Estimates for ideal, clean interfaces

ML-estimated r2SCAN+rVV10 gives Fm-3m Pt(100) on Pm-3m BaSnO3(110) (remark: this method failed a lab check: work of separation) a work per unit area to separate the interface into two free surfaces of 1.87 J m-2.
ML-estimated r2SCAN+rVV10 predicts that Pm-3m BaMoO3(100) on I4/mmm Ba4As2O(001) (remark: this method failed a lab check: work of separation) has a work per unit area to separate the interface into two free surfaces of 1.47 J m-2.
ML-estimated r2SCAN+rVV10 predicts that P21/c La2SiO5(10-1) on C2/c Al2Ge2O7(100) has a work per unit area to separate the interface into two free surfaces of 1.1 J m-2.
ML-estimated r2SCAN+rVV10 predicts that trigonal Ag2F(01-11) covered by rhombohedral Sb(01-15) has a work per unit area to separate the interface into two free surfaces of 0.82 J m-2.